# A fitted model's guesses (not simulated directly)

Dy8Sn4PdPt3 (space group P21/c) by ML-r2SCAN+rVV10 (remark: 4f levels left out) -> estimated E_gap 0.0 eV
monolayer ZrSe2 on TiS2 by ML-r2SCAN+rVV10 with HSE06 band edges (remark: this method failed a lab check) -> electron injection barrier 0.9 eV
AlAsSb (Sb fraction 0.125)/InAlSb (In fraction 0.0625) heterostructure, (001) orientation, at the in-plane lattice constant of In0.25Al0.75Sb by ML-HSE06 + spin-orbit coupling (remark: this method failed a lab check) -> conduction band step from AlAs0.875Sb0.125 to In0.0625Al0.9375Sb 0.8 eV
LiPdGe (space group Pnma), (210) surface by ML-r2SCAN meta-GGA -> energy of hydrogen adsorption with the regularized-restored SCAN (r²SCAN) functional -0.2 eV
SHfV2B4O12 (space group P1) by ML-HSE06 hybrid DFT -> estimated E_gap 2.2 eV
Ni16Rb4GeTe19 (space group C2) by ML-r2SCAN meta-GGA -> formation energy per atom -0.4 eV per atom
trigonal Rb2PtC2(11-20)/trigonal MgI2(0001) interface by ML-r2SCAN+rVV10 with HSE06 band edges -> valence band step from MgI2 to Rb2PtC2 3.7 eV
melt-quenched amorphous Si35Te30Ge25Sb10 by ML-r2SCAN+D3 (remark: a learned potential made the glass) -> estimated bandgap without tail states 1.2 eV
BeZn3Se4 (space group P-43m), Be migration by the interstitial mechanism, charge: 2, path: the easiest by ML-HSE06 on a learned potential's paths -> activation energy for migration 0.8 eV
monoclinic Nb2Se3(10-1) contact to monoclinic MgV2O6(201) by ML-r2SCAN+rVV10 with HSE06 band edges (remark: this method failed a lab check) -> electron injection barrier 0.5 eV
InGeTe3 (space group P2_1/m), (10-1) surface by ML-r2SCAN+rVV10 -> surface energy γ 0.2 J m-2
Bi3In7La3As (space group P-42m) by ML-GW (G₀W₀@HSE06) -> estimated E_gap 0.1 eV
a-Ga74As18Al8 by an ML model of a learned potential -> mass density 4.7 g cm⁻³
a-SiO2/a-HfO2 interface with Nb–Ra oxide interlayer (cation ratio 75:25) by ML-r2SCAN meta-GGA (remark: a learned potential made the glass; this method failed a lab check; the HfO2 is largely crystalline) -> gate threshold voltage shift -0.56 V
GaZn2Ni (space group I4/m) by ML-r2SCAN meta-GGA -> unscreened plasma frequency 5.8 eV
Td-WTe2–1L HfS2 interface by ML-r2SCAN+rVV10 with HSE06 band edges (remark: this method failed a lab check) -> electron injection barrier 0.2 eV
ordered Sr3Mg0.5Cd0.5Te2Se2 (space group P2_12_12_1), evaluated at temperature T = 300 K by ML-r2SCAN+rVV10 -> isotopically pure κph 1.2 W/(m K)
TiSc2B6 (space group P6/mmm) by ML-r2SCAN meta-GGA -> estimated E_gap 0.0 eV
Pd(110)–1L MoSi2N4 interface by ML-r2SCAN+rVV10 with HSE06 band edges (remark: this method failed a lab check) -> electron injection barrier 0.4 eV
half-Heusler PbPtZr by ML-r2SCAN meta-GGA -> valence-band hole effective mass 0.7 mₑ
Bi2Mg2Te5 (space group P-3m1) by ML-r2SCAN+rVV10 -> electron band mass 0.3 mₑ
ordered CaBr0.5Cl1.5 (space group R-3m), point defect Te_Cl by ML-r2SCAN+rVV10 with HSE06 band edges (remark: further charges may be stable) -> donor level (0/+) above Ev 1.9 eV
AlAgF5 (space group C2/c) by ML-HSE06 hybrid DFT -> optical dielectric constant 2.5
Pb3Rb4CO6 (space group P1) by ML-r2SCAN meta-GGA -> optical dielectric constant 3.7
Ag4IrY5 (space group P4/mmm) by ML-r2SCAN meta-GGA -> modulus of elasticity in shear 30 GPa
Pt2CuB (space group Pnma), (001) surface by ML-RPBE -> E_ads(H) from RPBE -0.3 eV
amorphous B97Nb3 oxide by ML-r2SCAN+rVV10 (remark: a learned potential made the glass) -> mass density 2.0 g cm⁻³
NiVTe2 (space group P-3m1) by ML-r2SCAN meta-GGA -> modulus of elasticity in shear 42 GPa
Y0.5Bi0.5ScO3/SrSnO3 heterostructure, (001) orientation, at the in-plane lattice constant of La0.5Y0.5ScO3 by an ML model of a dielectric-dependent hybrid + spin-orbit coupling (remark: this method failed a lab check) -> conduction band step from Y0.5Bi0.5ScO3 to SrSnO3 -1.3 eV
B1 KF(100)/orthorhombic CaB2O4(101) interface by ML-r2SCAN+rVV10 with HSE06 band edges -> valence band step from CaB2O4 to KF -1.1 eV
CoH8C12SN3O4 (space group P1) by ML-r2SCAN meta-GGA -> formation energy per atom -0.2 eV per atom
Pbcn W2C(101) on Pm-3m ScAl3(100) by ML-r2SCAN+rVV10 (remark: this method failed a lab check) -> work of separation 3.8 J m-2